We note that B2Ce2I4N6Pb has an ML-estimated volume per atom of 25.1 Å³.
Slide 4: AuAl2Ba at a glance
ML-estimated Debye temperature Θ_D: 232 kelvin
The ML-estimated Debye temperature of TaSe0.81S1.19 is close to 200 kelvin.
The ML-estimated thermal conductivity of MgSiN2Yb0.016Ce0.004O0.03 is 0.309 W/(cm K) (room temperature).
This thesis concerns LaP2Pt2, which has an ML-estimated modulus of compression of 150 gigapascals.
GaTl2ScTe4 (I4/mcm) exhibits an ML-estimated band gap E_g of 0.58 eV.
Nominal ML-estimated band gap of Li3Te3PO13: 3.87 electron-volts
ML-estimated volume per atom [ZrO3] = 11.12 Å³